Approximate values from a learned model for possibly hypothetical materials (not calculations):

P63/mmc Mg(10-10) on P42/mbc SeO2(100) by ML-r2SCAN+rVV10 with HSE06 band edges (remark: this method failed a lab check) => electron barrier 1.7 eV
amorphous Si56N30Zn14 oxynitride with 28% N by ML-r2SCAN with HSE06's shift (remark: a learned potential made the glass; this method failed a lab check) => predicted Tauc gap 4.5 eV